Values estimated by a neural network (not simulated directly):

We ran ML-r2SCAN+rVV10 on a (022̄1) slab of phenakite-type Li₂O₄Se and found that its surface energy is 0.6 J/m².
We ran ML-DFT-r2SCAN on a (111) slab of intermetallic TaW₂Fe (#51) and found that its surface energy is 3.2 J/m².
When a (1̄22) slab of lanthanum aluminum silicide LaAl₄Si₃ (#2) is calculated with ML-DFT-r2SCAN, the surface energy is 0.8 J/m².
We ran ML-DFT-r2SCAN on a (130) slab of barium cadmium mercury selenide BaCd₄Hg₇Se₁₂ (#44) and found that its surface energy is 0.3 J/m².
When a (112̄0) slab of SbSc₂Te (#166) is calculated with ML-DFT-r2SCAN, the surface energy is 0.7 J/m².
When a (100) slab of intermetallic Ca₂Fe₇ (#69) is calculated with ML-DFT-r2SCAN, the surface energy is 1.3 J/m².
We ran ML-DFT-r2SCAN on the (10-1) surface of ScAl3N4 (Cm) and found that its surface energy is 2.0 J/m².
We ran ML-r2SCAN+U on a (100) slab of strontium tin iron oxide Sr₃SnFe₂O₈ (#4) and found that its surface energy is 1.1 J/m².